Crystal  Theory  Remark  Ideal work of separation (W_sep) [J/m2]
Sb(0001) deposited on SrO(110) (rock salt type)  ML-r²SCAN+rVV10  this method failed a lab check  0.8
Mo(110) on La-ended La2SiO5(010) (X1 oxyorthosilicate structure)  ML-r²SCAN+rVV10  this method failed a lab check  1.3
Al(111) deposited on B-terminated Mo2B(001) (CuAl2 type)  ML-r²SCAN+rVV10  this method failed a lab check  3.2
Ba(110) deposited on Ta3N5(011) (pseudobrookite type)  ML-r²SCAN+rVV10  this method failed a lab check  1.6
Pt(001) deposited on Mg2SiO4(100) (olivine type)  ML-r²SCAN+rVV10  this method failed a lab check  1.2
Sc(0001) deposited on BaO(001) (rock salt type)  ML-r²SCAN+rVV10  this method failed a lab check  1.3
Na(110) deposited on ZnO(10−10) (wurtzite type)  ML-r²SCAN+rVV10  this method failed a lab check  1.0
CoAl(110) deposited on MoB(110) (α-MoB type)  ML-r²SCAN+rVV10  this method failed a lab check  3.8
Cr(110) deposited on LaGaO3(120) (orthorhombic perovskite type)  ML-r²SCAN+rVV10  this method failed a lab check  2.2
Al(111) deposited on ZrN(110) (rock salt type)  ML-r²SCAN+rVV10  this method failed a lab check  2.7
In(101) deposited on NaTaO3(001) (orthorhombic perovskite type)  ML-r²SCAN+rVV10  this method failed a lab check  0.5
Ir(001) deposited on Mo2C(101) (ζ-Fe2N type)  ML-r²SCAN+rVV10  this method failed a lab check  5.0